Crystal, Space group, Method, ε2^inter(5 eV)
Cr6Ga2Ta, #2, ML-DFT-r2SCAN, 11